Machine-learning estimates, not calculations

Within estimated r²SCAN+rVV10, a CuAlTe2(001) [I-42d]/SrCuAs(10-10) [P6_3/mmc] stack is found to have a work of separation of 1.2 J/m². Within estimated r²SCAN+rVV10, a Zr2InN(0001) [P6_3/mmc]/Pt(111) [Fm-3m] stack is found to have a work of separation of 5.9 J/m². Within estimated r²SCAN+rVV10, Fm-3m Pt(110) on Fd-3m Ti2C(110) is found to have a work of separation of 6.5 J/m². a Si(111) [Fd-3m]/Nd2O3(01-11) [P-3m1] stack was studied in estimated r²SCAN+rVV10, where its work of separation equals 2 J/m². Within estimated r²SCAN+rVV10, Sb(0001) on Ti-terminated Ti5Si3(10−11) (Mn5Si3 structure) (remark: this method has passed no lab check, and failed one on pairs that react) is found to have a work of separation of 1.9 J/m². Within estimated r²SCAN+rVV10, a HfSiS(001) [P4/nmm]/Co2B(101) [I4/mcm] stack is found to have a work of separation of 1.4 J/m². Within estimated r²SCAN+rVV10, a Cr2AlC(0001) [P6_3/mmc]/BeO(0001)B [P6_3mc] stack (remark: this method failed a lab check: work of separation) is found to have a work of separation of 2.5 J/m². Within estimated r²SCAN+rVV10, a MgB2(10-10) [P6/mmm]/MgAu(111) [Pm-3m] stack is found to have a work of separation of 2.3 J/m².